# Values estimated by a neural network for possibly hypothetical materials (not calculations)

compound	space group	functional	interband ε_2 at 5 eV
cubic CaFeGa2	Pn-3	ML-DFT (r2SCAN)	6.81
Ni3Rh5	C2/c	ML-DFT (r2SCAN)	4.98
trigonal Pd4Cu3Pt2	P-3m1	ML-DFT (r2SCAN)	5.04
tetragonal La4Mn2V9Ge6Pt2	P4/mmm	ML-DFT (r2SCAN)	9.2
Ta5Hf4Rh2	C2/m	ML-DFT (r2SCAN)	11.3
Mg5NiPt6	Immm	ML-DFT (r2SCAN)	5.36
orthorhombic Mg4Pd3Cu	Pmm2	ML-DFT (r2SCAN)	3.75
Ru2In2Ge	P4/mbm	ML-DFT (r2SCAN)	13.5
hexagonal La4Zn3Ga	P-6m2	ML-DFT (r2SCAN)	6.23
orthorhombic Ca2Zn2As	Immm	ML-DFT (r2SCAN)	6.24
orthorhombic Zr3Ga4	Cmcm	ML-DFT (r2SCAN)	12.6
monoclinic Ba5Pd2Au5	C2/m	ML-DFT (r2SCAN)	4.77
hexagonal CaRh6As4	P-6m2	ML-DFT (r2SCAN)	8.24
Ti5NiZn4	P4/mmm	ML-DFT (r2SCAN)	7.85
orthorhombic Zr6Ir5Au	Immm	ML-DFT (r2SCAN)	13.7
orthorhombic La3RhAg2	Cmmm	ML-DFT (r2SCAN)	6.75